These calculated values have been blurred a little, so none is exact.

Within approximate HSE06 + spin-orbit coupling, the electron barrier from the first layer into the second for the In0.375Al0.375Ga0.25P–In0.25Ga0.75As0.1875P0.8125 heterointerface, pseudomorphic on GaAs(001) comes to 0.1 eV.
In this work, the hole barrier from the first layer into the second for AlAs/In0.125Ga0.875As0.5P0.5 on GaAs(001) at the approximate HSE06 + spin-orbit coupling level is about -0.55 eV.
For F on O's site next to a vacancy of O in monoclinic HfO2 (P21/c), approximate PBE0 gives the binding energy (positive if they attract) (F_O(0) + v_O(-1) → F_O–v_O(-1)) as about 0.37 eV.
For the segregation energy (from the interior of Ge) of Cl_i at the Ge/Si(110) heterointerface (0.8 x 10^14 cm^-2) (remark: another sort of site lies lower), approximate r²SCAN yields -0.02 eV.
Based on approximate HSE, the segregation energy (from the interior of Si0.5Ge0.5) for Bi in place of Ge or Si at the interface of Si0.5Ge0.5 on Si(001) (1.69×10¹⁴ per cm²) (remark: the alloy is an ordered stand-in) is estimated at -0.1 eV.
Question: For vacancy-assisted diffusion of substitutional nitrogen on oxygen sites in tetragonal ZrSiO4 (I41/amd, zircon-type, singly positive) (remark: In r2SCAN a form with the empty site further from the guest, or the host further rearranged, lies up to 0.5 eV below the lowest compact form; The r2SCAN search in 96 sites also met a path whose top is at only about 1.8 eV), what is the top of the highest hop in which the guest moves in approximate HSE? Answer: 2.16 eV.
